Estimates from a network trained on simulations for known or invented materials

a-SnO<sub>2</sub>-CaO (50 mol% CaO, balance SnO<sub>2</sub>) was studied in ML-r2SCAN+rVV10 (remark: a learned potential made the glass), where its density ρ equals 4.92 g/cm³.